Calculated results with some random noise added

With approximate HSE06, we obtain for the gallium–sulfur complex (GaGe–SGe) in diamond-cubic Ge (Fd-3m, #227) a transition level below conduction band (+1/0) of -0.01 eV.
With approximate HSE06, we obtain for Be on Al's site next to Si on Al's site in wurtzite AlN (P63mc) (remark: at or just beyond a band edge in HSE06) a transition level below conduction band (0/-2) of -0.27 eV.
With approximate HSE06, we obtain for Mg on Al's site next to Zr on Al's site in alpha-Al2O3 (R-3c) a transition level below conduction band (+1/0) of 7.71 eV.
With approximate HSE06, we obtain for the calcium–chlorine complex (CaZr–ClO) in monoclinic ZrO2 (P21/c, #14) (remark: the host may rearrange around Ca_Zr–Cl_O(+2); a lower state of Ca_Zr–Cl_O(+2) may be missing; the host may rearrange around Ca_Zr–Cl_O(+1)) a transition level below conduction band (+2/+1) of 4.38 eV.
With approximate HSE06, we obtain for the tantalum–yttrium complex (TaHf–YZr) in HfZrO4 (Pc, #7) (an ordered alloy) (remark: some electrons of Ta_Hf–Y_Zr(-3) may be the host's own) a transition level below conduction band (-1/-3) of 0.25 eV.